Estimates for ideal, clean interfaces

We ran ML-estimated r²SCAN+rVV10 on hcp Lu(0001) with a cubic ZrIr3(111) overlayer and found that its interfacial work of separation is 4.55 J/m2. When P63/mmc ScTe(10-10) on Fm-3m HgPo(110) is calculated with ML-estimated r²SCAN+rVV10, the interfacial work of separation is 0.87 J/m2. When TiO2(100) [P42/mnm] with a MoSi2-type TaNi2(001) overlayer is calculated with ML-estimated r²SCAN+rVV10 (remark: this method failed a lab check: work of separation), the interfacial work of separation is 1.45 J/m2. When P-4m2 InGaAs2(001) [zincblende (100)] on Pm-3m BaSnO3(100) is calculated with ML-estimated r²SCAN+rVV10, the interfacial work of separation is 1.46 J/m2.